Surrogate-model predictions

{"compound": "m-HfO2", "system": "extra, interstitial K atom beside interstitial H", "method": "ML-predicted HSE06", "binding energy (Fermi level at mid-gap) [eV]": -0.07}